Neural-network predictions for real and hypothetical materials (not calculations)

ML-r²SCAN+rVV10 run on FeTa4Te4 (R-3) finished: free-carrier plasma frequency = 1.4 eV
ML-r²SCAN+rVV10 run on P63mc MgTe(11-20) on Fm-3m CaF2(110) (remark: this method failed a lab check) finished: interface separation energy = 0.6 J/m^2
ML-r²SCAN+rVV10 run on Cu2ZnSiTe2S2(101) (C2), from the bulk band edges finished: ionization energy = 5.2 eV
ML-DFT (r2SCAN) run on YHf2Ir3(101) (P4/mmm) finished: work function = 3.6 eV
ML-DFT (r2SCAN) run on In (I4/mmm), dilute Rh solute finished: enthalpy of solution from the pure element = -0.1 eV
ML-DFT (r2SCAN) run on Pu2Te5 (P2/m) finished: bulk modulus K = 40 GPa
ML-DFT (r2SCAN) run on Ta5Os6Pt (Immm) finished: formation energy = -0.4 eV per atom
ML-hybrid DFT (HSE06) run on Gd3TaSi2TeO10 (P-1) finished: estimated VBM–CBM gap = 2.5 eV
ML-DFT (r2SCAN) run on MgGaSi(100) (Pnma) finished: work function = 3.6 eV
ML-DFT (r2SCAN) run on CuPb4Se2S2Br (P2_13) finished: shear modulus G = 14 GPa
ML-DFT (r2SCAN) run on Sr6CaSc2Al2Zn (C2/m) finished: bulk modulus K = 23 GPa
ML-r²SCAN+rVV10 run on CsNp2S4(010) (Pnnm) finished: work function = 2.2 eV